Machine-learning estimates for possibly hypothetical materials (not calculations)

[ML-r²SCAN] Sc-In-Ni-Os compound Sc₆In₇Ni₁₈Os₆ in P2₁/m, No. 11: bulk modulus B0 = 167 GPa
[ML-r²SCAN] NaMoO2(PO4) in P21/c: average electron effective mass = 10 mₑ
[ML-r²SCAN+rVV10] barium lanthanum selenide (Ba₄LaSe₅) in I4/mmm, No. 139, (112) surface: γ_surf = 0.6 J/m^2
[ML-r²SCAN] copper silver palladium fluoride (CuAg₂Pd₇F₂₄) in Pca2₁, No. 29: modulus of rigidity (G) = 18 GPa
[ML-r²SCAN] a-HfO₂ with a crystalline Mo₃AlC₄ metal gate (remark: a learned potential made the glass): rigid work of separation = 2.0 J/m^2
[ML-r²SCAN] HoTiNb₂Ni₁₄Rh₁₄ in P4/mmm, No. 123: ħω_p = 3.5 eV
[ML-r²SCAN, quasi-harmonic to first order] TiCo₂Cu₂SiS₈ in P4/mmm, No. 123: direction-averaged linear expansion coefficient αL(300 K) computed with the r2SCAN functional = 9 ppm/K
[ML-HSE06+SOC] GaAs/AlAs0.5625P0.4375 on InP(110) (remark: this method failed a lab check): conduction band offset (AlAs₀.₅₆₂₅P₀.₄₃₇₅ relative to GaAs) = 0.4 eV